Neural-network predictions for known or invented materials (not first-principles results).

Crystal & Symmetry & Theory & Universal anisotropy factor AU \\
\hline
IrMnTi4O12 & C2 & ML-r²SCAN+U & 0.7 \\
Y₂MgSc & Fm3̄m, no. 225 & ML-r²SCAN & 2.6 \\
Mn8Pt7B & I4/mmm & ML-r²SCAN & 0.3 \\
Sr2HoVO6 & C2/m & ML-r²SCAN+U & 1.7 \\